## hexagonal Al1 N2 Sn1 Ti4 [P-6m2]
ML-DFT-r2SCAN results
formation energy from the elements: -1.2 eV per atom